Machine-learning estimates, not calculations

formula, functional, remark, work per unit area to separate the interface into two free surfaces [J m-2]
palmierite-type Sr3V2O8(0001) with a cubic ZrMo2(111) overlayer, ML-r2SCAN+rVV10, this method failed a lab check: work of separation, 2.08